Machine-learning estimates, not calculations

| Formula | System | Functional | Remark | Result |
|---|---|---|---|---|
| 4H-SiC | substitutional Bi on the C site as a nearest neighbour of the Mn interstitial | ML-estimated HSE06 | shallow levels aren't counted | (+3/+2) level measured from the valence band maximum 0.49 eV |
| baddeleyite-type HfO2 | nearest-neighbor pair of a Cu interstitial and W at a Hf site | estimated HSE06 | shallow levels aren't counted | thermodynamic +2/+1 level above the valence band 3.24 eV |